Estimated by a model fitted to DFT

P31c Ge3N4(10-10) on P21/c As2S3(010) / surrogate r2SCAN+rVV10 / interfacial work of separation: 0.91 J m⁻²
Rh(111)/Zr5Te6(10-11) / surrogate r2SCAN+rVV10 / interfacial work of separation: 2.06 J m⁻²
KHgF3(100)/Nd2O3(0001) / surrogate r2SCAN+rVV10 / interfacial work of separation: 2.02 J m⁻²
SrTiN2(001)/rhombohedral LaAlO3(01-12) / surrogate r2SCAN+rVV10 / interfacial work of separation: 1.12 J m⁻²